| formula | space group | system | theory | ionization potential (IP) [eV] |
|---|---|---|---|---|
| KCa(BH4)Br2 (10-1) surface | P21/m | from the bulk band edges | ML-r2SCAN | 6.71 |